Values estimated by a neural network (not simulated directly):

Within ML-r2SCAN, the (102) surface of Mg2TlIn3Si2P8 in I-42m is found to have a valence band maximum below the vacuum level of 5.50 eV. The (110) surface of Mg2CdN2 in I4/mmm was studied in ML-r2SCAN, where its valence band maximum below the vacuum level equals 4.35 eV. The (110) surface of Ac2Zr2O7 in Cmm2 was studied in ML-r2SCAN, where its valence band maximum below the vacuum level equals 5.44 eV. a C₁₁H₁₂Br₂N₂Pd(1 0 1) slab in P1̄, No. 2 was studied in ML-r2SCAN, where its valence band maximum below the vacuum level equals 5.80 eV.